Surrogate-model predictions

crystal	functional	remark	ideal work of separation [J/m²]
P213 CoSi(110) on Pm-3m ErMg(110)	ML-r²SCAN+rVV10	-	3.13
SrTl(110) on cubic CuI(110)	ML-r²SCAN+rVV10	this method failed a lab check: work of separation	1.1
AgAlTe2(101) on GaP(110)	ML-r²SCAN+rVV10	-	0.53
FePt(001) on Cu3VSe4(110)	ML-r²SCAN+rVV10	this method failed a lab check: work of separation	2.32
PdCu3(111) on VIr3(100)	ML-r²SCAN+rVV10	-	4.52
PdCoO2(01-12) on CrO2(100)	ML-r²SCAN+rVV10	-	1.81
LaPt2(100) on TiH2(101)	ML-r²SCAN+rVV10	-	2.17
Fm-3m NiO(100) on Pa-3 MgSe2(100)	ML-r²SCAN+rVV10	-	0.65
Pd4Se(100) on Ir(100)	ML-r²SCAN+rVV10	-	4.61
LaH2(110) on Li3NbO4(110)	ML-r²SCAN+rVV10	this method failed a lab check: work of separation	1.12
lithium niobate-type LiTaO3(11−20)–Au(001) interface	ML-r²SCAN+rVV10	this method failed a lab check: a work of adhesion's change between two substrates	0.72
PdSe2(001) on BaZrN2(001)	ML-r²SCAN+rVV10	-	0.89
CuAl(11-2) on WC(10-10)	ML-r²SCAN+rVV10	-	3.12
TaN(10-10) (P-6m2) on CaHI(001)	ML-r²SCAN+rVV10	this method failed a lab check: work of separation	0.27
TaC(100) on TlBr(110)	ML-r²SCAN+rVV10	this method failed a lab check: work of separation	0.7
ZrGe(110) on Ta2B(001)	ML-r²SCAN+rVV10	-	3.26
HfS2(0001) on LiBr(110)	ML-r²SCAN+rVV10	-	0.19
V3Sn(100) on CaAg(010)	ML-r²SCAN+rVV10	-	1.94
Zr5Si3(10-10) on YSe(100)	ML-r²SCAN+rVV10	-	1.96
Nb3Si2(100) on Ir(110)	ML-r²SCAN+rVV10	-	5.76
rock salt-type NaF(001)–Sr(001) interface	ML-r²SCAN+rVV10	this method failed a lab check: a work of adhesion's change between two substrates	0.26
Mo3B2(201) on TiRu(110)	ML-r²SCAN+rVV10	-	5.36
BaMoO3(100) on BP(100)	ML-r²SCAN+rVV10	this method failed a lab check: work of separation	2.88
Pt-terminated delafossite-type PtCoO2(0001)–Cu(111) interface	ML-r²SCAN+rVV10	this method has passed no lab check, and failed one on pairs that react	4.86
P63/mcm Ti5Si3(10-11) on P-3m1 Sc2C(0001)	ML-r²SCAN+rVV10	-	2.69
LaSe(100) on Mo2B(001)	ML-r²SCAN+rVV10	-	2
Im-3m K(110) on Fm-3m Pt(100)	ML-r²SCAN+rVV10	-	1.79
Ti2O3(01-12) on SeO2(100)	ML-r²SCAN+rVV10	this method failed a lab check: work of separation	1.15
CaBr2(100) on cubic SrZrO3(100)	ML-r²SCAN+rVV10	-	0.31
Fd-3m LiGa(110) on Pm-3m SrMg(110)	ML-r²SCAN+rVV10	-	1.4
Fd-3m ScNi2(110) on Fm-3m Co(110)	ML-r²SCAN+rVV10	-	4.97
YZn(110) on MgWO4(110)	ML-r²SCAN+rVV10	this method failed a lab check: work of separation	2.2